Estimated by a model fitted to DFT

- RuAl(110)/corundum-structured Ga2O3(11−20) interface: ML-r2SCAN+rVV10 (remark: this method failed a lab check: a work of adhesion's change between two substrates) ideal work of separation 2.5 J/m^2
- cubic PbS(111) grown on hexagonal BeO(11-20): ML-r2SCAN+rVV10 ideal work of separation 0.3 J/m^2
- fcc Pb(100) grown on cubic AlAs(100): ML-r2SCAN+rVV10 (remark: this method failed a lab check: work of separation) ideal work of separation 0.9 J/m^2
- Pmmn Cu3Sn(001) on P63/mmc Mo2GaC(0001): ML-r2SCAN+rVV10 ideal work of separation 3.7 J/m^2
- cubic Ir(110) grown on tetragonal YSi2(001): ML-r2SCAN+rVV10 ideal work of separation 5.2 J/m^2
- hexagonal Ru(10-10) grown on anti-ThCr2Si2-type La2BiO2(103): ML-r2SCAN+rVV10 ideal work of separation 2.2 J/m^2
- α-Pa(110) grown on monoclinic NbAs2(20-1): ML-r2SCAN+rVV10 ideal work of separation 3.3 J/m^2
- Zn(0001) on Pb-ended PbTiO3(100) (tetragonal perovskite structure): ML-r2SCAN+rVV10 (remark: this method failed a lab check: a work of adhesion's change between two substrates) ideal work of separation 0.5 J/m^2
- orthorhombic GeS(001) grown on trigonal Li2CeP2(0001): ML-r2SCAN+rVV10 ideal work of separation 0.3 J/m^2
- cubic ZrMo2(100) grown on rutile IrO2(100): ML-r2SCAN+rVV10 ideal work of separation 6.1 J/m^2
- tetragonal Si3Ge(110) [diamond structure (100)] grown on tetragonal ZnSiAs2(100): ML-r2SCAN+rVV10 ideal work of separation 1.5 J/m^2
- tetragonal Ta2Ni(101) grown on cubic TaC(100): ML-r2SCAN+rVV10 ideal work of separation 4.1 J/m^2
- P63/mmc Ti3Al(0001) on I4/mcm Ta5Si3(101): ML-r2SCAN+rVV10 ideal work of separation 4.4 J/m^2
- Fm-3m Pd(110) on I-42d ZnGeP2(101): ML-r2SCAN+rVV10 (remark: this method failed a lab check: work of separation) ideal work of separation 3.2 J/m^2
- Cmcm ScSi(010) on R3c BiAlO3(11-20): ML-r2SCAN+rVV10 (remark: this method failed a lab check: work of separation) ideal work of separation 2.8 J/m^2
- B2 ErMg(110) grown on cubic Fe4N(110): ML-r2SCAN+rVV10 ideal work of separation 3.6 J/m^2
- tetragonal CuInSe2(101) grown on tetragonal CuGaSe2(101): ML-r2SCAN+rVV10 ideal work of separation 0.8 J/m^2
- hexagonal ScB2(10-11) grown on cubic CdF2(110): ML-r2SCAN+rVV10 (remark: this method failed a lab check: work of separation) ideal work of separation 2.1 J/m^2
- CaCu5-type YCo5(10-10) grown on orthorhombic Ca2Sn(001): ML-r2SCAN+rVV10 (remark: this method failed a lab check: work of separation) ideal work of separation 2.6 J/m^2
- orthorhombic Pd3S(001) grown on hexagonal Ti2GaC(0001): ML-r2SCAN+rVV10 ideal work of separation 4.4 J/m^2
- cubic HoTl(110) grown on δ-NbN(100): ML-r2SCAN+rVV10 ideal work of separation 2 J/m^2
- P4/mbm Hf3Si2(100) on P-31m Ta2N(11-2-1): ML-r2SCAN+rVV10 ideal work of separation 3.8 J/m^2
- CsCl-type TlCl(100) grown on antifluorite Li2O(111): ML-r2SCAN+rVV10 ideal work of separation 0.2 J/m^2
- antiperovskite Ti3AlN(110) grown on perovskite LaLuO3(100): ML-r2SCAN+rVV10 (remark: this method failed a lab check: work of separation) ideal work of separation 2.4 J/m^2